Estimates, from a fitted model

For each compound: ML-estimated atomic volume Ω [Å³]; ML-estimated elastic modulus E [GPa]; ML-estimated Debye temperature [K]
Y0.75Sc0.25S (yttrium scandium sulfide) | 19.9, 127, 341
intermetallic LaIn4Pd2 | 22, 104, 238
La3GaN (lanthanum gallium nitride) | 26, 96, 242
ZnCuIrBr2O3 | 18.3, 47.5, 196
Ga3Sb5F12 | 17.6, 44.3, 237
intermetallic LuFe4In8 | 19.2, 111, 257
K2GdPSO8 | 14.4, 66, 365
La2Hg3Se2Cl8 | 28, 33.5, 160
Na2Ti2H19C3NO12 | 9.1, 32.1, 386
MgPtH (magnesium platinum hydride) | 12.0, 125, 302
Ag3As0.45Sb0.55S3 | 22, 20.1, 134
AgYCrWO8 | 12.8, 92, 325
Ta2CaP6O21 | 14.5, 87, 410
Hf7H7SeZnO6 | 10.7, 170, 364
Rb2Ag2Sb2S5 | 27, 26.4, 167
Rb2TlBr5 (rubidium thallium bromide) | 36, 14.9, 113
H8Ti2SeS2Br2O4 | 15.0, 25.6, 236
K6Ti2TeSe6 | 33, 21.8, 167
LiNb4S8 (lithium niobium sulfide) | 18.7, 95, 315
Cs2NaLaB2O6 | 16.2, 60, 291
Tl3Cu3Nb2S8 (thallium copper niobium sulfide) | 24, 37.1, 190
Ti0.04Hf1.96Ni | 17.9, 82, 190
Os2F5 (osmium fluoride) | 12.7, 63, 233
CaSrB6H12O17 | 9.0, 60, 469
Ca3ScB3S9 | 20, 58, 345
Cl3BN2 | 21, 12.2, 185
Ba2As2H10CCl2O11 | 12.5, 33.8, 279
Sr6Sb2O11 | 14.9, 143, 421
intermetallic Co5Zn | 11.6, 195, 428
KAuS2 | 25, 26.9, 164
LiH3C2S3 | 14.9, 14.7, 243
Cs2SrO2 (space group I4/mmm) | 25, 36.0, 181